Estimated by a model fitted to DFT

estimated r2SCAN+rVV10 run on Immm Ti3B4(001) on P63/mmc NiSb(0001) finished: work of separation (WoS) = 4.19 J/m2
estimated r2SCAN+rVV10 run on ScAl₃(100)/KNbO₃(010) interface (remark: this method failed a lab check: work of separation) finished: work of separation (WoS) = 1.36 J/m2
estimated r2SCAN+rVV10 run on Ca₄Al₆O₁₃(100)/Mg₃NF₃(100) interface finished: work of separation (WoS) = 1.38 J/m2
estimated r2SCAN+rVV10 run on Pnma Ni2Si(100) on P21212 Pd7Se4(010) finished: work of separation (WoS) = 3.03 J/m2
estimated r2SCAN+rVV10 run on YNi₂(100)/YMg(100) interface finished: work of separation (WoS) = 2.61 J/m2
estimated r2SCAN+rVV10 run on Pm-3m TiRe(100) on R-3 BiI3(0001) (remark: this method failed a lab check: work of separation) finished: work of separation (WoS) = 1.32 J/m2
estimated r2SCAN+rVV10 run on Pmmn Ag3Sn(100) on Pnma GdScO3(001) (remark: this method failed a lab check: work of separation) finished: work of separation (WoS) = 0.92 J/m2
estimated r2SCAN+rVV10 run on FePt(100)/monoclinic MoO₂(100) interface finished: work of separation (WoS) = 2.17 J/m2
estimated r2SCAN+rVV10 run on P63/mcm Y5Ge3(10-10) on Fm-3m Al(111) finished: work of separation (WoS) = 2.23 J/m2
estimated r2SCAN+rVV10 run on P63mc ZnO(0001)A on F-43m BP(111)A finished: work of separation (WoS) = 3.46 J/m2
estimated r2SCAN+rVV10 run on ScB₂(11-20)/Ca₂GeO₄(100) interface (remark: this method failed a lab check: work of separation) finished: work of separation (WoS) = 1.59 J/m2
estimated r2SCAN+rVV10 run on Ru₇B₃(0001)/Ti(10-10) interface finished: work of separation (WoS) = 6.1 J/m2
estimated r2SCAN+rVV10 run on Na(110)/Sr₃P₄(100) interface (remark: this method failed a lab check: work of separation) finished: work of separation (WoS) = 0.83 J/m2
estimated r2SCAN+rVV10 run on R-3m PdCoO2(01-15) on I4/mcm Pt3Ge(101) finished: work of separation (WoS) = 2.58 J/m2
estimated r2SCAN+rVV10 run on Fm-3m Co2FeAl(110) on Fm-3m LaH2(110) finished: work of separation (WoS) = 2.08 J/m2
estimated r2SCAN+rVV10 run on Dy₂O₂Te(103)/KYS₂(10-14) interface finished: work of separation (WoS) = 1.04 J/m2